Neural-network predictions for known or invented materials (not calculations).

Calculations on Zr2MoIr intermetallic [Fm-3m] with ML-r²SCAN yield a bulk modulus of 191 GPa.
With ML-r²SCAN, we obtain for barium platinum vanadium oxide (BaPtV2O8) [P-3] an electronic permittivity by r2SCAN of 4.52.